formula & symmetry & theory & remark & logarithmic volume derivative of the magnetic moment \\
\hline
CuSeS & Pca2₁, #29 & ML-r2SCAN & - & 2.2 \\
Mg₄CoMn₂O₉ & P1, #1 & ML-r2SCAN+U & - & 0.3 \\
Zr₅Ta₂Fe₁₆ & P-1, #2 & ML-r2SCAN & - & 1.1 \\
C₈H₁₂N₂CrO₄S₂ & P2₁, #4 & ML-r2SCAN+rVV10 & - & 0.1 \\
CePd₂Sr & P6₃/mmc, #194 & ML-r2SCAN & - & 0.4 \\
Fr₂NaCaMn₂F₁₀ & I4/mmm, #139 & ML-r2SCAN+U & - & 0.0 \\
Ni₂CrGe & P4/mmm, #123 & ML-r2SCAN & - & 0.9 \\
Y2CoCuGe4 & R-3m & ML-r2SCAN & - & 3.7 \\
Ta₂NbCo & P4/mmm, #123 & ML-r2SCAN & - & 1.9 \\
C14H10CuN6S4 & Cc & ML-r2SCAN+rVV10 & - & 0.0 \\
Zn2Ga6CuRh7 & R-3m & ML-r2SCAN & - & 2.6 \\
MnCrPd₄PtRh & I-4, #82 & ML-r2SCAN & - & 0.6 \\
Pr2Mn3As4S12 & P-1 & ML-r2SCAN & 4f moments left out & 0.1 \\
MgMo2O7 & C2 & ML-r2SCAN & - & 0.1 \\
EuNi₂As₂ & P3₂21, #154 & ML-r2SCAN & - & 0.1 \\